In the case of TiSe4, the room-temperature ML-estimated hardness is 1.58 GPa.